Surrogate-model predictions for materials that may not exist (not calculations)

$\mathrm{In_{Ca}}$ in AgCa$_{3}$InS$_{5}$ [P1] was studied in ML-r2SCAN with HSE06 band edges (remark: further charges may be stable), where its (+1/0) charge transition level below the CBM equals 0.59 eV.
$\mathrm{V_{F}}$ in lithium hexafluorotantalate [R$\bar{3}$] was studied in ML-DD-RSH-CAM (remark: further charges may be stable), where its (+1/0) charge transition level below the CBM equals 2.95 eV.
Within ML-DFT-HSE06, $\mathrm{Cu_{i}}$ in SrB$_{2}$S$_{4}$ [Cccm] (remark: further charges may be stable) is found to have a (+1/0) charge transition level below the CBM of 0.66 eV.
Within ML-DFT-HSE06, $\mathrm{Br_{S}}$ in lanthanum disulfide [Pnma] (remark: further charges may be stable) is found to have a (+1/0) charge transition level below the CBM of 0.00 eV.
Within ML-r2SCAN with HSE06 band edges, Sr vacancy in SrRuTaO6 [P312] (remark: further charges may be stable) is found to have a (+1/0) charge transition level below the CBM of 2.16 eV.
Ni on W's site in WMoS2Se2 [P-6m2] was studied in ML-r2SCAN+rVV10 with HSE06 band edges (remark: further charges may be stable), where its (+1/0) charge transition level below the CBM equals 1.10 eV.
$\mathrm{Se_{i}}$ in ordered CaSe$_{0.5}$S$_{0.5}$ [P3m1] was studied in ML-r2SCAN+rVV10 with HSE06 band edges (remark: further charges may be stable), where its (+1/0) charge transition level below the CBM equals 3.01 eV.
Within ML-r2SCAN with HSE06 band edges, O vacancy in HfGe4W7O24 [Cm] (remark: further charges may be stable) is found to have a (+1/0) charge transition level below the CBM of 1.49 eV.